Estimates for ideal, clean interfaces

## TiSi (001) [Pnma]/CuAu (101) [P4/mmm] stack
ML-predicted r²SCAN+rVV10 results
work of separation: 2.79 J/m²

## CuSe2 (010) [Pnnm]/CdS (110) [F-43m] stack
ML-predicted r²SCAN+rVV10 results
remark: this method failed a lab check: work of separation
work of separation: 0.31 J/m²

## ZnSb (100) [Pbca]/Na2S5 (011) [Pnma] stack
ML-predicted r²SCAN+rVV10 results
work of separation: 0.23 J/m²

## FeNi3 (111) [Pm-3m]/NaBiO3 (0001) [R-3] stack
ML-predicted r²SCAN+rVV10 results
remark: this method failed a lab check: work of separation
work of separation: 3.48 J/m²

## TiSe (10-10) [P63/mmc]/ZnSe (110) [F-43m] stack
ML-predicted r²SCAN+rVV10 results
remark: this method failed a lab check: work of separation
work of separation: 0.26 J/m²

## Nb5Se4 (100) [I4/m]/GaSb (110) [F-43m] stack
ML-predicted r²SCAN+rVV10 results
remark: this method failed a lab check: work of separation
work of separation: 0.41 J/m²

## NbB2 (10-11) [P6/mmm]/Pa (110) [I4/mmm] stack
ML-predicted r²SCAN+rVV10 results
work of separation: 3.59 J/m²

## BaTiF6 (01-12) [R-3m]/TmN (100) [Fm-3m] stack
ML-predicted r²SCAN+rVV10 results
work of separation: 0.72 J/m²

## Ni5Ge3 (100) [C2]/TlBr (110) [Pm-3m] stack
ML-predicted r²SCAN+rVV10 results
remark: this method failed a lab check: work of separation
work of separation: 1 J/m²

## Si (111) [Fd-3m]/CaSb2O6 (10-11) [P-31m] stack
ML-predicted r²SCAN+rVV10 results
work of separation: 2.44 J/m²

## Pm-3m YZn(100) on Cmcm BaPd(010)
ML-predicted r²SCAN+rVV10 results
work of separation: 1.35 J/m²

## NbO (100) [Pm-3m]/WC (10-11) [P-6m2] stack
ML-predicted r²SCAN+rVV10 results
work of separation: 4.44 J/m²

## HoAs (100) [Fm-3m]/RbLuSe2 (11-20) [R-3m] stack
ML-predicted r²SCAN+rVV10 results
remark: this method failed a lab check: work of separation
work of separation: 0.68 J/m²

## LiZn (111) [Fd-3m]/Na (110) [Im-3m] stack
ML-predicted r²SCAN+rVV10 results
work of separation: 0.63 J/m²

## Cd (0001) [P63/mmc]/ThN (100) [Fm-3m] stack
ML-predicted r²SCAN+rVV10 results
work of separation: 1.51 J/m²

## C2/m Ni3Sn4(001) on Pm-3m ErMg(100)
ML-predicted r²SCAN+rVV10 results
work of separation: 2.77 J/m²

## Ca (111) [Fm-3m]/LiPd (10-10) [P-6m2] stack
ML-predicted r²SCAN+rVV10 results
work of separation: 2.62 J/m²

## WTe2 (001) [Pmn21]/NbTe4 (111) [P4/mcc] stack
ML-predicted r²SCAN+rVV10 results
work of separation: 0.24 J/m²

## In (101) [I4/mmm]/TiN (100) [Fm-3m] stack
ML-predicted r²SCAN+rVV10 results
work of separation: 1.04 J/m²

## Cc Cu2SiSe3(010) on R-3c CaCO3(10-14)
ML-predicted r²SCAN+rVV10 results
work of separation: 0.49 J/m²

## HoTe (100) [Fm-3m]/Zn2SnO4 (001) [Imma] [spinel (100)] stack
ML-predicted r²SCAN+rVV10 results
remark: this method failed a lab check: work of separation
work of separation: 2 J/m²

## NbSi2 (0001) [P6222]/YSi2 (11-20) [P6/mmm] stack
ML-predicted r²SCAN+rVV10 results
work of separation: 2.35 J/m²

## Co (111) [Fm-3m]/Ge (100) [Fd-3m] stack
ML-predicted r²SCAN+rVV10 results
remark: this method failed a lab check: work of separation
work of separation: 2.43 J/m²

## Fm-3m Al(111) on P21/c PrCuS2(001)
ML-predicted r²SCAN+rVV10 results
remark: this method failed a lab check: work of separation
work of separation: 0.86 J/m²

## ZnSe (100) [F-43m]/Ba2ZnO3 (001) [C2/c] stack
ML-predicted r²SCAN+rVV10 results
work of separation: 1.09 J/m²

## Er (10-10) [P63/mmc]/ZrSiS (001) [P4/nmm] stack
ML-predicted r²SCAN+rVV10 results
work of separation: 2.12 J/m²

## Mo (110) [Im-3m]/CoAsS (100) [Pca21] stack
ML-predicted r²SCAN+rVV10 results
remark: this method failed a lab check: work of separation
work of separation: 3.21 J/m²

## YbHg (110) [Pm-3m]/TiAlN2 (001) [P4/mmm] [rock salt (100)] stack
ML-predicted r²SCAN+rVV10 results
work of separation: 1.72 J/m²

## Ba2ZnBi2 (010) [Ibam]/CdSe (11-20) [P63mc] stack
ML-predicted r²SCAN+rVV10 results
work of separation: 0.82 J/m²

## CoGe2 (111) [Cmce]/NbIr3 (110) [Pm-3m] stack
ML-predicted r²SCAN+rVV10 results
work of separation: 3.95 J/m²

## W (110) [Im-3m]/BaSiF6 (10-10) [R-3m] stack
ML-predicted r²SCAN+rVV10 results
remark: this method failed a lab check: work of separation
work of separation: 0.39 J/m²

## PdCoO2 (01-15) [R-3m]/W (100) [Im-3m] stack
ML-predicted r²SCAN+rVV10 results
work of separation: 4.45 J/m²